Estimated by a model fitted to DFT

Compound  Case  Functional  Remark  Result
polar orthorhombic HfO2  one Si atom in place of a host Hf atom paired with the Se_O substitutional defect at nearest-neighbour distance  ML-HSE06  shallow levels aren't counted  location of ε(+6/+4) above the valence band edge 0.77 eV
4H-SiC  complex of Se replacing a C atom and a Si vacancy  estimated HSE06  shallow levels aren't counted  position of the +1/0 level above the VBM 1.28 eV